Machine-learning estimates for possibly hypothetical materials (not first-principles results):

Compound; Symmetry; Theory; Remark; Result
junction between Hg0.125Cd0.875S0.25Se0.75 and Mg0.625Cd0.375Se, coherently strained to (001)-oriented ZnTe; -; ML-HSE06 + SOC; this method failed a lab check; CBM of the second layer relative to the first layer 0.88 eV
HfSi2(021) [Cmcm]/CdCN2(01-12) [R-3m] contact; -; ML-r2SCAN+rVV10 with HSE06 band edges; this method failed a lab check; n-type Schottky barrier height 1.86 eV
MgCr2Te4; Fd-3m; ML-DFT-HSE06; -; high-frequency relative permittivity 10.0
amorphous In11Ge52Te15Se22 (at.%); -; ML-r2SCAN+rVV10; a learned potential made the glass; formation energy -0.06 eV atom⁻¹